Crystal	Symmetry	Method	Result
V2WTi	Pmma	ML-r2SCAN	density of electronic states at ε_F 1.07 per eV per atom
rhombohedral zinc tungsten oxide Zn3WO6	R-3, #148	ML-r2SCAN	κ_min 1.27 W/(m K)